orthorhombic Sr5Sn5As3P6 (space group Pnn2) by ML-r2SCAN+rVV10 -> CB1–CB2 separation 0.14 eV